Machine-learning estimates, not calculations

According to estimated HSE06, the La_Hf-N_i complex in monoclinic HfO2 in P21/c (remark: shallow levels aren't counted) has a (0/-1) level measured from the valence band maximum of 2.84 eV. According to estimated HSE06, Si on the P sublattice next to substitutional Zn on the Ga site in zinc-blende GaP has a fixed-charge binding energy for Si_P(-1) + Zn_Ga(-1) → Si_P–Zn_Ga(-2) of -0.59 eV. At the estimated HSE06 level, the Si_Zr-N_i complex in monoclinic ZrO2 shows a binding energy with pair and constituents neutral of 1.18 eV. According to estimated HSE06, B on C's site next to Cl on C's site in 3C-SiC has a binding energy (positive if they attract) (between neutral defects) of 2.37 eV. According to ML-estimated HSE06, the Lu-on-Ge substitution and substitutional C on the Ge site on neighbouring sites in germanium has a pair binding energy (C_Ge(0) + Lu_Ge(-1) → C_Ge–Lu_Ge(-1)) of 0.86 eV. At the estimated HSE06 level, a vacancy on the Al sublattice immediately neighbouring a single S atom replacing O in sapphire (Al2O3) (remark: shallow levels aren't counted) shows a -1/-3 thermodynamic level (from VBM) of 3.42 eV. At the estimated r2SCAN level, Ru atom at an interstitial site carrying total charge 0 in BN in F-43m (zinc-blende) shows a migration barrier of 1.97 eV. At the surrogate HSE06 level, a nearest-neighbor pair of a vacancy on the La site and Ti on the La site in rhombohedral LaAlO3 (remark: shallow levels aren't counted) shows a transition level above valence band (-2/-3) of 3.69 eV. At the surrogate HSE06 level, the nearest-neighbour pair of one W atom in place of a host Ga atom and C substituting for N in wurtzite GaN shows a binding energy (positive if they attract) (C_N(-1) + W_Ga(+3) → C_N–W_Ga(+2)) of 2.31 eV. At the surrogate HSE06 level, the nearest-neighbour pair of Be occupying one Sn site and substitutional Lu on the Sn site in alpha-SnO shows a Fermi-level-dependent binding energy at the valence band's top of 0.3 eV. At the surrogate HSE06 level, As at a site normally held by O with an extra Be atom between lattice sites as its nearest neighbour in fluorite CeO2 (remark: shallow levels aren't counted) shows a +8/+7 ionization level above the VBM of 0.14 eV. According to estimated HSE06, the nearest-neighbour pair of Ca substituting for Si and a vacancy on the Si sublattice in α-quartz SiO2 in P3221 (remark: shallow levels aren't counted) has a -3/-4 level relative to the VBM of 6.21 eV.